These calculated values have been blurred a little, so none is exact

Task: estimate the approximate HSE06 result for the V_Al–V_O pair in θ-aluminium oxide (remark: v_Al(+2) can rearrange into a lower defect; the host may rearrange around v_Al(+2)).
Answer: E_b (positive if bound) for p-type limit, E_F = E_v 0.73 eV

Q: What does approximate HSE06 give for the La_Hf–Sr_Hf pair in monoclinic hafnium dioxide (remark: the host may rearrange around La_Hf–Sr_Hf(0); the host may rearrange around Sr_Hf(0))?
A: The E_b (positive if bound) for La_Hf⁰ + Sr_Hf⁰ -> (La_Hf–Sr_Hf)⁰ is 0.25 eV.

Task: estimate the approximate HSE06 result for the B_Si–C_Si pair in diamond cubic silicon (space group Fd-3m, #227).
Answer: E_b (positive if bound) for E_F = E_v + E_g/2 -0.92 eV

Task: estimate the approximate HSE06 result for F on O's site next to S on O's site in β-Ga2O3 (space group C2/m).
Answer: E_b (positive if bound) for F_O⁺ + S_O²⁺ -> (F_O–S_O)³⁺ -0.36 eV

Q: What does approximate HSE06 give for the C_N–Li_Ga pair in hexagonal gallium(III) nitride (remark: C_N–Li_Ga can rearrange into a lower defect)?
A: The E_b (positive if bound) for neutral defects is 1.07 eV.

Task: estimate the approximate HSE06 result for the Nb_Zr–F_i pair in baddeleyite (zirconium oxide) (remark: Nb_Zr–F_i can rearrange into a lower defect; the host may rearrange around F_i(0); F_i can rearrange into a lower defect).
Answer: E_b (positive if bound) for Nb_Zr⁺ + F_i⁰ -> (Nb_Zr–F_i)⁺ -0.02 eV

Q: What does approximate HSE06 give for the V_Si–V_Si pair in 4H-silicon carbide (space group P6_3mc, #186) (remark: v_Si–v_Si(-3) can rearrange into a lower defect; the host may rearrange around v_Si–v_Si(-3); v_Si can rearrange into a lower defect)?
A: The E_b (positive if bound) for V_Si²⁻ + V_Si⁻ -> (V_Si–V_Si)³⁻ is -0.95 eV.